crystal  symmetry  method  bulk modulus B0 [GPa]
Sr3Ni4  C2/m, #12  ML-r2SCAN  39.0
Nb8Fe15Ru  R-3m  ML-r2SCAN  177